K₀.₅Ag₀.₅Nb₀.₅Sb₀.₅O₃/KₓAg₁₋ₓTaO₃ (x = 0.5) heterojunction, coherently strained to (001)-oriented NaNbO₃
functional: an ML model of a dielectric-dependent hybrid + spin-orbit coupling
remark: this method failed a lab check
conduction band discontinuity ΔE_c (positive if higher in K₀.₅Ag₀.₅TaO₃): -0.52 eV

ML ZrS₃ supported on ZrN(100)
functional: ML-r2SCAN+rVV10
unrelaxed W_sep: 2.98 J/m2